Within ML-r2SCAN, quasi-harmonic to first order, cubic CaGd2O7Rh2 in Fd-3m is found to have a mean linear thermal expansion at 300 K by r2SCAN of 7.4 10⁻⁶/K.

trigonal CV2 in P-3m1 was studied in ML-r²SCAN, where its mean linear thermal expansion at 300 K equals 5.0 ppm/K.

Pr2RuCrO8 in C2 was studied in ML-r2SCAN, quasi-harmonic to first order, where its mean linear thermal expansion at 300 K by r2SCAN equals 8.0 10⁻⁶/K.

Within ML-r2SCAN, quasi-harmonic to first order, trigonal CaCo2Sb2 in P-3m1 is found to have a mean linear thermal expansion at 300 K by r2SCAN of 14.3 10⁻⁶/K.